| compound | space group | functional | enthalpy of formation [eV per atom] |
|---|---|---|---|
| HfCuAu | #162 | ML-DFT-PBEsol | -0.3 |
| Na6Fe(MnO4)4 | #14 | ML-r²SCAN+rVV10 | -1.7 |
| C8H10FN3O2 | #2 | ML-r²SCAN+rVV10 | -0.3 |
| Cs2K2OsO4 | #121 | ML-r²SCAN+rVV10 | -1.5 |